Formula, Symmetry, Functional, Effective hole mass [mₑ]
InMoO6Ta, #102, ML-r2SCAN+U, 5.8
O9RaSn3Sr2, #141, ML-DFT-r2SCAN, 2.45
Cl8In2Pb3, #12, ML-r2SCAN+rVV10, 1.73
n = 3 Ruddlesden–Popper O10Sr4Ti3, -, ML-DFT-r2SCAN, 2.39